ML estimates for known or invented materials (not calculations)

Calculations on NaAlP₂Se₆ [C2] with ML-r2SCAN+rVV10 (remark: without LO-TO splitting) yield a highest-frequency Γ mode without LO–TO splitting of 485 cm⁻¹. With ML-DFT-HSE06, we obtain for ScYO₃ [R3̄] a formation energy of -3.66 eV per atom. Calculations on NaCl·H₂O [Pmma] with ML-r2SCAN+rVV10 yield an estimated electronic band gap of 5.64 eV. Calculations on an O-site vacancy (V_O) in Zn₄BeO₅ [P2₁] with ML-r2SCAN with HSE06 band edges (remark: further charges may be stable) yield a (+/0) donor level above the valence band of 2.13 eV. With ML-HSE06 with spin-orbit coupling where it matters, over all directions, we obtain for BaCdSiSe4 [Ama2] a CBM effective mass of 0.47 m0. Calculations on SrCaZn2Se2S2 [P-1] (temperature: 300) with ML-DFT-r2SCAN yield an isotopically pure average lattice thermal conductivity at 300 K (r2SCAN, BTE) of 2.20 W/mK. Calculations on Ru on an a-SiO₂ substrate with ML-DFT-r2SCAN (remark: a learned potential made the glass) yield a work per unit area to separate the interface without relaxation of 0.88 J/m2. With ML-r2SCAN+rVV10, we obtain for the Pd(110)/monolayer MoTe₂ contact an energy per unit area to separate the interface into unrelaxed slabs of 1.70 J/m2. Calculations on CuAlO₂(011̄2) with a Cu(001) overlayer with ML-r2SCAN+rVV10 with HSE06 band edges yield a Schottky barrier to the conduction band of 1.65 eV. With ML-r2SCAN with HSE06 band edges, we obtain for Fe on Mo's site in CsDyMo2O8 [P2/c] (in the growth that favours it most) (remark: further charges may be stable) a midgap formation energy of 3.07 eV. With ML-r2SCAN with hybrid band edges, we obtain for a-Y₀.₅Zr₀.₅O₁.₂₇Ta₀.₃₂ in contact with 4H-SiC (remark: a learned potential made the glass; this method failed a lab check) a conduction band offset (CBO, barrier for electrons) of -0.03 eV. With ML-DFT-r2SCAN, we obtain for CaSc6GeO12 [C2/m] (temperature: 300) an isotopically pure average lattice thermal conductivity at 300 K (r2SCAN, BTE) of 7.4 W/mK. With ML-DFT-r2SCAN, we obtain for Sc₉Ti₂P₂Se₄N₅ [C222] an estimated electronic band gap of 0.00 eV. Calculations on amorphous Al0.6Ta0.4O1.9 on GaSb with ML-r2SCAN with hybrid band edges (remark: a learned potential made the glass; this method failed a lab check) yield a conduction band offset (CBO, barrier for electrons) of 1.93 eV. With ML-r2SCAN with HSE06 band edges, we obtain for TaB on GaSb(110) (remark: this method failed a lab check) a Schottky barrier to the conduction band of 0.26 eV. Calculations on amorphous Si₂₉.₃Ba₈.₃Al₆.₁O₁₆.₃N₃₉.₉ with ML-DFT-r2SCAN (remark: a learned potential made the glass) yield a static dielectric constant of 10.1. With ML-r2SCAN+rVV10, we obtain for amorphous Se-Y (36 at.% Y, balance Se) (remark: a learned potential made the glass) an energy of formation ΔE_f of -1.74 eV per atom. Calculations on Zn2MoO4 [C2/c] with ML-r2SCAN+U (remark: without LO-TO splitting) yield a highest-frequency Γ mode without LO–TO splitting of 803 cm⁻¹. With ML-r2SCAN+rVV10 with HSE06 band edges, we obtain for a N-on-As substitution (N_As) in LiBaGaAs₂ [C2/m] (in the growth limit that most favours this defect) (remark: further charges may be stable) a midgap formation energy of 1.76 eV. With ML-BEEF-vdW, on RPBE's structures, we obtain for the (110) Zr₈Sn surface [I4/mmm] a BEEF-vdW sulfur adsorption energy E_ads of -3.63 eV. With ML-DFT-r2SCAN, we obtain for Pb₇CuZr₈O₂₄ [P1] (remark: without LO-TO splitting) a highest-frequency Γ mode without LO–TO splitting of 769 cm⁻¹. Calculations on a Cr-on-Mg substitution (Cr_Mg) in Y₂MgSe₄ spinel with ML-DFT-HSE06 (remark: further charges may be stable) yield a (0/-) acceptor level above the valence band of 1.75 eV. Calculations on Ta-terminated ε-TaN-structured TaN(0001) with a Li(110) overlayer with ML-r2SCAN+rVV10 (remark: this method failed a lab check) yield an ideal work of separation (W_sep) of 2.71 J/m2. Calculations on RuAl(100) on LiOH(001) with ML-r2SCAN+rVV10 with HSE06 band edges (remark: this method failed a lab check) yield a Schottky barrier to the conduction band of 1.73 eV. Calculations on amorphous magnesium hafnium oxide (Mg₀.₅₆Hf₀.₄₄O₁.₄₄) with ML-r2SCAN with HSE06's shift (remark: a learned potential made the glass; this method failed a lab check) yield an estimated optical gap E_opt from Tauc extrapolation of 5.49 eV. Calculations on N₁₃B₂ [P1̄] with ML-DFT-r2SCAN yield a modulus of rigidity (G) of 7.8 GPa. With ML-DFT-HSE06, we obtain for Bi₂V₃S₆ [P6₃/mcm] an estimated electronic band gap of 0.00 eV. Calculations on KTaO₃(110) with a Mo(110) overlayer with ML-r2SCAN+rVV10 (remark: this method failed a lab check) yield an ideal work of separation (W_sep) of 1.71 J/m2. Calculations on Mg₃CrN₄ [I4̄3m] with ML-DFT-r2SCAN yield a formation energy of -0.80 eV per atom. Calculations on NiSb₂ on an In₂AsP(110) substrate with ML-r2SCAN with HSE06 band edges (remark: this method failed a lab check) yield a Schottky barrier to the conduction band of 0.06 eV. Calculations on CoWBO₆ [P4/nnc] (at 300 kelvin) with ML-r2SCAN+U yield an isotope-pure lattice thermal conductivity (LTC) of 16.6 W/mK. With ML-r2SCAN with HSE06 band edges, we obtain for GdB₂ on a c-BN(110) substrate (remark: this method failed a lab check; 4f levels left out) a Schottky barrier to the conduction band of 2.41 eV.